Machine-learning estimates, not calculations

{"formula": "fcc Cu (111)/rhombohedral Bi (01-12)", "xc": "ML-r2SCAN+rVV10", "ideal work of separation (W_sep) [J/m²]": 1.74}
{"formula": "trigonal Nd2O2S (0001)/hexagonal BN (0001)", "xc": "ML-r2SCAN+rVV10", "ideal work of separation (W_sep) [J/m²]": 0.26}
{"formula": "orthorhombic YCuS2 (100)/tetragonal LaCuOS (001)", "xc": "ML-r2SCAN+rVV10", "ideal work of separation (W_sep) [J/m²]": 0.96}
{"formula": "cementite-type Cr3C (010)/orthorhombic Pt2Ge3 (001)", "xc": "ML-r2SCAN+rVV10", "ideal work of separation (W_sep) [J/m²]": 3.99}
{"formula": "hexagonal BaAgSb (11-20)/ε-ZnO2H2 (010)", "xc": "ML-r2SCAN+rVV10", "ideal work of separation (W_sep) [J/m²]": 1.26}
{"formula": "hexagonal Mg (10-11)/C15 MgCu2 (111)", "xc": "ML-r2SCAN+rVV10", "ideal work of separation (W_sep) [J/m²]": 2.37}
{"formula": "B2 TiRe (110)/CsCl-type NdZn (110)", "xc": "ML-r2SCAN+rVV10", "ideal work of separation (W_sep) [J/m²]": 3.37}
{"formula": "cubic SrMg (110)/tetragonal MnF2 (100)", "xc": "ML-r2SCAN+rVV10", "remark": "this method failed a lab check: work of separation", "ideal work of separation (W_sep) [J/m²]": 2.12}